Estimates from a network trained on simulations for materials that may not exist (not simulated directly).

Ca4SnC2Se (space group P-6m2) by ML-r²SCAN => bulk modulus under hydrostatic loading 48 GPa
rhombohedral Mg2IrAl3 (space group R-3m) by ML-r²SCAN => bulk modulus under hydrostatic loading 111 GPa
ScMnPt2 (space group Pmmm) by ML-r²SCAN => bulk modulus under hydrostatic loading 160 GPa
cubic ordered In0.75Ga0.25Sb (space group P-43m) by ML-r2SCAN+rVV10 => bulk modulus under hydrostatic loading 47 GPa
orthorhombic Ba2LiAl6Ga2Ag3 (space group Pmmm) by ML-r²SCAN => bulk modulus under hydrostatic loading 59 GPa
orthorhombic La4Mg8NiIr8Rh3 (space group Amm2) by ML-r²SCAN => bulk modulus under hydrostatic loading 121 GPa
tetragonal Sr2GaNbO6 (space group P4/mmm) by ML-r²SCAN => bulk modulus under hydrostatic loading 174 GPa
triclinic NiCo5O12 (space group P-1) by ML-r²SCAN => bulk modulus under hydrostatic loading 60 GPa
MgZr16CN5 (space group P-6m2) by ML-r²SCAN => bulk modulus under hydrostatic loading 133 GPa
GdAgAs2 (space group P4/nmm) by ML-r²SCAN => bulk modulus under hydrostatic loading 83 GPa
trigonal LiBa3RuMoO9 (space group P-3m1) by ML-r2SCAN+U => bulk modulus under hydrostatic loading 101 GPa
triclinic Sc8InGa7S24 (space group P-1) by ML-r²SCAN => bulk modulus under hydrostatic loading 54 GPa